{"formula": "interface of β-AlInxGa1−xO3 (x = 0.25) with β-Al0.75In0.5Ga0.75O3 (substrate: β-AlGaO3(010))", "xc": "an ML model of a dielectric-dependent hybrid + spin-orbit coupling", "remark": "this method failed a lab check", "barrier height for electrons going from β-AlIn0.25Ga0.75O3 to β-Al0.75In0.5Ga0.75O3 [eV]": -0.75}
{"formula": "KTaO3/AgNbO3 on PrScO3(001)", "xc": "an ML model of a dielectric-dependent hybrid + spin-orbit coupling", "remark": "this method failed a lab check", "barrier height for electrons going from KTaO3 to AgNbO3 [eV]": -0.64}
{"formula": "interface of β-AlInxGa1−xO3 (x = 0.25) with β-Al0.5In0.25Ga1.25O3 (substrate: β-Al0.5Ga1.5O3(001))", "xc": "an ML model of a dielectric-dependent hybrid + spin-orbit coupling", "remark": "this method failed a lab check", "barrier height for electrons going from β-AlIn0.25Ga0.75O3 to β-Al0.5In0.25Ga1.25O3 [eV]": -0.35}
{"formula": "interface of SrxCa1−xHfO3 (x = 0.5) with KxAg1−xSbO3 (x = 0.5) (substrate: K0.5Ag0.5SbO3(001))", "xc": "an ML model of a dielectric-dependent hybrid + spin-orbit coupling", "remark": "this method failed a lab check", "barrier height for electrons going from Sr0.5Ca0.5HfO3 to K0.5Ag0.5SbO3 [eV]": -4.04}
{"formula": "interface of β-(AlxGa1−x)2O3 (x = 0.125) with β-Al0.25In0.5Ga1.25O3 (substrate: β-Al1.25In0.5Ga0.25O3(001))", "xc": "an ML model of a dielectric-dependent hybrid + spin-orbit coupling", "remark": "this method failed a lab check", "barrier height for electrons going from β-Al0.25Ga1.75O3 to β-Al0.25In0.5Ga1.25O3 [eV]": -0.34}
{"formula": "interface of CaSnO3 with KxAg1−xTaO3 (x = 0.5) (substrate: KTa0.75Nb0.25O3(001))", "xc": "an ML model of a dielectric-dependent hybrid + spin-orbit coupling", "remark": "this method failed a lab check", "barrier height for electrons going from CaSnO3 to K0.5Ag0.5TaO3 [eV]": -0.35}
{"formula": "interface of β-Ga2O3 with β-(AlxGa1−x)2O3 (x = 0.625) (substrate: β-Ga2O3(001))", "xc": "an ML model of a dielectric-dependent hybrid + spin-orbit coupling", "remark": "this method failed a lab check", "barrier height for electrons going from β-Ga2O3 to β-Al1.25Ga0.75O3 [eV]": 1.09}
{"formula": "SrZrO3/PbTi0.75Ge0.25O3 on SrTiO3(001)", "xc": "an ML model of a dielectric-dependent hybrid + spin-orbit coupling", "remark": "this method failed a lab check", "barrier height for electrons going from SrZrO3 to PbTi0.75Ge0.25O3 [eV]": -1.89}
{"formula": "interface of β-(InxGa1−x)2O3 (x = 0.25) with β-AlGaO3 (substrate: β-Al1.5Ga0.5O3(−201))", "xc": "an ML model of a dielectric-dependent hybrid + spin-orbit coupling", "remark": "this method failed a lab check", "barrier height for electrons going from β-In0.5Ga1.5O3 to β-AlGaO3 [eV]": 1.28}
{"formula": "interface of LaxBi1−xAlO3 (x = 0.5) with BiScO3 (substrate: SrTiO3(001))", "xc": "an ML model of a dielectric-dependent hybrid + spin-orbit coupling", "remark": "this method failed a lab check", "barrier height for electrons going from La0.5Bi0.5AlO3 to BiScO3 [eV]": 0.04}
{"formula": "interface of BaxSr1−xTiO3 (x = 0.5) with KxNa1−xSbO3 (x = 0.5) (substrate: LaInO3(001))", "xc": "an ML model of a dielectric-dependent hybrid + spin-orbit coupling", "remark": "this method failed a lab check", "barrier height for electrons going from Ba0.5Sr0.5TiO3 to K0.5Na0.5SbO3 [eV]": -1.89}
{"formula": "interface of β-Ga2O3 with β-Al0.75In0.5Ga0.75O3 (substrate: β-Al1.5In0.25Ga0.25O3(−201))", "xc": "an ML model of a dielectric-dependent hybrid + spin-orbit coupling", "remark": "this method failed a lab check", "barrier height for electrons going from β-Ga2O3 to β-Al0.75In0.5Ga0.75O3 [eV]": 0.16}
{"formula": "interface of BaTiO3 with Ba0.5Pb0.5Sn0.5Ti0.5O3 (substrate: PbHf0.25Ti0.75O3(001))", "xc": "an ML model of a dielectric-dependent hybrid + spin-orbit coupling", "remark": "this method failed a lab check", "barrier height for electrons going from BaTiO3 to Ba0.5Pb0.5Sn0.5Ti0.5O3 [eV]": 0.97}
{"formula": "interface of BaxSr1−xZrO3 (x = 0.5) with NaSbO3 (substrate: PrScO3(001))", "xc": "an ML model of a dielectric-dependent hybrid + spin-orbit coupling", "remark": "this method failed a lab check", "barrier height for electrons going from Ba0.5Sr0.5ZrO3 to NaSbO3 [eV]": -2.91}
{"formula": "interface of PbTiO3 with KxNa1−xNbO3 (x = 0.5) (substrate: Ba0.5Pb0.5TiO3(001))", "xc": "an ML model of a dielectric-dependent hybrid + spin-orbit coupling", "remark": "this method failed a lab check", "barrier height for electrons going from PbTiO3 to K0.5Na0.5NbO3 [eV]": -0.40}
{"formula": "β-Al0.75Ga1.25O3/β-Al0.25In0.25Ga1.5O3 on β-Ga2O3(010)", "xc": "an ML model of a dielectric-dependent hybrid + spin-orbit coupling", "remark": "this method failed a lab check", "barrier height for electrons going from β-Al0.75Ga1.25O3 to β-Al0.25In0.25Ga1.5O3 [eV]": -0.78}